Estimates, from a fitted model

For each compound: ML-estimated work function [eV]; ML-estimated melting point [K]
Ti5Ni0.29Sb2.71: 4.13 1902
Gd0.9Tm0.1O6.2: 5.33 712
Cs1.96K0.04NaBiBr6: 4.54 883
MnGe2S0.05Te3.95 (space group R-3m): 4.62 835
TbTeBr (space group P3m1): 4.73 1467
La6Pd11: 3.01 1557
CdB6: 4.42 1836
CaGa6 (space group Pm-3m): 3.96 734
SiPd3 (space group Pm-3m): 4.78 1543
Pr0.5Fe0.5B5.87: 3.76 2375
Sr0.9La0.1B6: 2.94 2736
PTlS4: 5.12 750
Bi1.2Ho0.8Te3 (space group R-3m): 5.13 1222
Li17Ga3TeS12: 4.63 1272
BiSeCl: 5.16 804
Cs4Si23 (space group Pm-3n): 3.45 1232
Ho0.85Tb0.15: 3.15 1568
MnCrAgP3Se9: 5.16 988
La0.5Lu0.5O6.09: 5.26 725
Ti2ZrN4: 4.27 2257
CH6NTaI3: 4.68 626
PbB0.84In1.16Te4: 4.70 878
RbSrBr3: 3.87 966
Rb3S8Ta: 4.19 967